* Pd(001) on top of Mo₂N(001): ML-r2SCAN+rVV10 spacing 2.1 Å
* W(110) on top of Ni₂B(101): ML-r2SCAN+rVV10 spacing 1.8 Å